# Machine-learning estimates

formula & space group & method & resistivity at 300 K [μΩ cm] \\
\hline
W3Ta & Immm & ML-PBEsol+SOC & 5.4 \\